A fitted model's guesses for known or invented materials (not simulated directly):

| compound | functional | remark | electron barrier from the first layer into the second [eV] |
|---|---|---|---|
| In0.5625Ga0.4375As0.6875Sb0.3125/In0.3125Al0.125Ga0.5625As0.9375P0.0625 heterojunction grown on In0.6875Ga0.3125As(001) | ML-HSE06+SOC | this method failed a lab check | 0.09 |
| InAsP (31.25% P)/In0.25Al0.125Ga0.625As0.1875Sb0.8125 heterojunction grown on InAs(110) | ML-HSE06+SOC | this method failed a lab check | 0.69 |
| InGaAs (31.25% In)/Al0.4375Ga0.5625As0.5625P0.4375 heterojunction grown on GaAs(110) | ML-HSE06+SOC | this method failed a lab check | 0.50 |
| InP/MgSSe (56.25% Se) heterojunction grown on InP(001) | ML-HSE06+SOC | this method failed a lab check | 0.86 |
| InAsSb (12.5% Sb)/Cd0.1875Mg0.8125Se0.75Te0.25 heterojunction grown on InP(001) | ML-HSE06+SOC | this method failed a lab check | 1.05 |
| AlAsSb (87.5% Sb)/In0.5Al0.125Ga0.375As0.125Sb0.875 heterojunction grown on Al0.75Ga0.25Sb(001) | ML-HSE06+SOC | this method failed a lab check | -0.58 |
| MgSSe (31.25% Se)/ZnSSe (62.5% Se) heterojunction grown on Si0.09375Ge0.90625(001) | ML-HSE06+SOC | this method failed a lab check | -0.46 |
| GaSb/Al0.5Ga0.5As0.8125Sb0.1875 heterojunction grown on GaSb(110) | ML-HSE06+SOC | this method failed a lab check | -0.43 |